- hexagonal Ti$_3$NiRh$_2$In$_3$ (space group No. 189): ML-DFT (r2SCAN) bare Drude plasma energy 1.7 eV
- NbSi$_2$(0001) covered by InTe(100): ML-r2SCAN+rVV10 junction contact potential 0.3 eV
- trigonal Ac$_3$Mg$_3$SbSi$_2$O$_{14}$ (space group No. 150): ML-DFT (r2SCAN) E$_{coh}$ 6.1 eV atom⁻¹
- orthorhombic Li$_3$Nb$_2$Mo$_3$ (space group No. 71): ML-DFT (r2SCAN) elastic constant C$_{66}$ 49 GPa